| compound | space group | case | functional | remark | ionization energy [eV] |
|---|---|---|---|---|---|
| yttrium mononitride (YN) | P6₃mc, no. 186 | (112̄0) surface | ML-r2SCAN+rVV10 | - | 3.2 |
| As1 Ga1 Hg1 Se1 | R3m, no. 160 | (112̄0) surface | ML-r2SCAN | - | 5.4 |
| FeAl2O4 | Ama2 | (100) surface | ML-r2SCAN | - | 4.2 |
| ordered Cs₀.₅KLi₀.₅GeCo | Pmmn, no. 59 | (110) surface | ML-r2SCAN | - | 1.7 |
| Be1 Se1 Te1 Zn1 | R3m, no. 160 | (112̄0) surface | ML-r2SCAN+rVV10 | - | 5.6 |
| Li3 Pr1 Se3 | R3̄, no. 148 | (112̄0) surface | ML-r2SCAN | 4f levels left out | 5.3 |
| barium arsenide (Ba₃As₂) | R3̄c, no. 167 | (112̄0) surface | ML-r2SCAN | - | 2.5 |
| Ga2TiO5 | P-1 | (010) surface | ML-r2SCAN | - | 7.4 |
| Mg2 Rb3 S6 Sb1 | C2/m, no. 12 | (131) surface | ML-r2SCAN | - | 4.6 |
| Ca2 Ge3 H1 Na1 O9 | P1̄, no. 2 | (100) surface | ML-r2SCAN | - | 7.3 |
| Rb1 S4 Tl1 Y2 | P6̄m2, no. 187 | (202̄3) surface | ML-r2SCAN | - | 4.7 |
| Nb1 O6 Rb1 Te1 | Imma, no. 74 | (011) surface | ML-r2SCAN | - | 4.7 |
| ordered Cs₁.₅Li₀.₅Mo₃Se₄ | P1̄, no. 2 | (001) surface | ML-r2SCAN | - | 2.9 |
| Fe1 Li1 O8 Se2 | P4̄, no. 81 | (001) surface | ML-r2SCAN | - | 7.9 |
| Ge1 O4 Ti1 | P2₁/c, no. 14 | (011) surface | ML-r2SCAN | - | 8.1 |
| Cs1 S3 Sc1 Zn1 | Cmcm, no. 63 | (010) surface | ML-r2SCAN | - | 2.8 |
| La4 O13 Si3 Sr1 | P3̄, no. 147 | (101̄0) surface | ML-r2SCAN | - | 5.8 |
| Ca1 F1 I1 | P4/nmm, no. 129 | (001) surface | ML-r2SCAN+rVV10 | - | 7.0 |
| Ge2O5 | C2/m | (100) surface | ML-r2SCAN | - | 8.2 |
| Na4 S3 Si1 Te1 | P2₁, no. 4 | (101̄) surface | ML-r2SCAN+rVV10 | - | 4.4 |
| Mg2 Sb2 Zn1 | Ibam, no. 72 | (100) surface | ML-r2SCAN+rVV10 | - | 4.4 |
| TeSeO4 | Pbam | (041) surface | ML-r2SCAN+rVV10 | - | 7.0 |
| Fe1 Mo2 Se4 | P1̄, no. 2 | (001) surface | ML-r2SCAN+rVV10 | - | 5.2 |
| lead lutetium tantalate (Pb₂LuTaO₆) | R3, no. 146 | (011̄2) surface | ML-r2SCAN | - | 5.4 |
| NbI4 | C2/m | (010) surface | ML-r2SCAN+rVV10 | - | 5.8 |
| Cu1 Na1 O4 V1 | Pnma, no. 62 | (101) surface | ML-r2SCAN | - | 5.7 |
| SrMgCdP2 | P21/c | (100) surface | ML-r2SCAN | - | 4.1 |
| Be2 La1 N4 P1 | P3₁21, no. 152 | (101̄0) surface | ML-r2SCAN | - | 4.0 |
| Ca1 Ga1 P1 | Pna2₁, no. 33 | (210) surface | ML-r2SCAN+rVV10 | - | 3.8 |
| Ac2 O7 Zr2 | P2₁/c, no. 14 | (101̄) surface | ML-r2SCAN | - | 5.4 |
| Ag1 F5 Li2 | C2/c, no. 15 | (001) surface | ML-r2SCAN | - | 8.1 |
| ScMgCCl | P63mc | (0001) surface | ML-r2SCAN | - | 5.0 |